# Values estimated by a neural network (not calculations)

compound & symmetry & case & theory & remark & result \\
\hline
amorphous Al$_{0.53}$Ta$_{0.47}$O$_{1.532}$N$_{0.292}$ & - & - & ML-r2SCAN+rVV10 & a learned potential made the glass & density 6.18 g/cm³ \\
cubic tungsten & Im-3m & dilute limit of Ru doping & ML-DFT-r2SCAN & - & heat of solution from its element 0.86 eV \\
junction between β-Al$_{1.25}$In$_{0.5}$Ga$_{0.25}$O$_3$ and β-Al$_{0.25}$In$_{0.25}$Ga$_{1.5}$O$_3$ on β-In$_{0.25}$Ga$_{1.75}$O$_3$(010) & - & - & an ML model of a dielectric-dependent hybrid + SOC & this method failed a lab check & electron barrier from the first layer into the second -0.43 eV \\
orthorhombic Al2 Ni5 Zn1 & Cmmm & - & ML-DFT-r2SCAN & - & predicted band gap 0.00 eV \\
AlCr/a-Al$_2$O$_3$ stack, with 4.5 interfacial O atoms per nm² & - & - & ML-DFT-r2SCAN & a learned potential made the glass & unrelaxed work of separation 2.26 J/m² \\
Ta$_3$Ir/a-HfSiO$_4$ stack, with 7 interfacial O atoms per nm² & - & - & ML-DFT-r2SCAN & a learned potential made the glass; this method failed a lab check & effective work function 4.54 eV \\
monoclinic Cd1 Ga2 O6 Po1 & C2/c & at a temperature of 300 K & ML-DFT-r2SCAN & - & isotopically pure lattice thermal conductivity 3.06 W/(m K) \\
V3MoMnBeSi2 & I4/mmm & - & ML-DFT-r2SCAN & - & shear modulus 121 GPa \\
Cu(111) bonded to KBr(110) & - & - & ML-r2SCAN+rVV10 with HSE06 band edges & - & electron barrier 2.30 eV \\
tetragonal Cr2 Pd1 Zn4 & I4/mmm & - & ML-DFT-r2SCAN & - & formation energy -0.15 eV per atom \\
orthorhombic Au1 Ca2 N2 Ru1 & Pmmm & - & ML-DFT-r2SCAN & - & bulk modulus 107 GPa \\
tetragonal Ag2 Ge1 Se4 Sr1 & I-4 & - & ML-DFT-r2SCAN & - & electronic permittivity by r2SCAN 7.27 \\
tetragonal Al2 Bi1 Se1 & P4/nbm & - & ML-r2SCAN+rVV10 & - & bulk modulus 32.2 GPa \\
monoclinic Mg3 Na2 S4 & C2/m & (20-1) surface plane & ML-r2SCAN+rVV10 & - & surface energy 0.50 J/m² \\
orthorhombic Al5 Sr1 Zn2 & Immm & - & ML-DFT-r2SCAN & - & formation energy -0.18 eV per atom \\
HfV2O7 & Pa-3 & V on Hf's site & ML-DD-RSH-CAM & further charges may be stable & transition level above valence band (0/-1) 3.04 eV \\